Surrogate-model predictions

## YB6(111) grown on MgGeN2(010)
ML-estimated r²SCAN+rVV10 results
remark: this method failed a lab check: work of separation
work of separation per unit area: 2.1 J m⁻²

## SrMg(100) grown on AlTaO4(010)
ML-estimated r²SCAN+rVV10 results
remark: this method failed a lab check: work of separation
work of separation per unit area: 1.2 J m⁻²

## Pm-3m Fe4N(110) on P4/nmm NdSF(001)
ML-estimated r²SCAN+rVV10 results
remark: this method failed a lab check: work of separation
work of separation per unit area: 1.8 J m⁻²

## I-4 Zr3Te(101) on P-6m2 TaN(10-11)
ML-estimated r²SCAN+rVV10 results
work of separation per unit area: 3.3 J m⁻²

## YB12(110) grown on BaSb2O6(10-11)
ML-estimated r²SCAN+rVV10 results
remark: this method failed a lab check: work of separation
work of separation per unit area: 2.5 J m⁻²

## PdTe(10-10) grown on SrCl2(110)
ML-estimated r²SCAN+rVV10 results
remark: this method failed a lab check: work of separation
work of separation per unit area: 0.3 J m⁻²

## TiSi2(010) (Fddd) grown on CuAu3(111)
ML-estimated r²SCAN+rVV10 results
work of separation per unit area: 2.9 J m⁻²

## Nb2Se(001) grown on NiS(02-21)
ML-estimated r²SCAN+rVV10 results
work of separation per unit area: 1.2 J m⁻²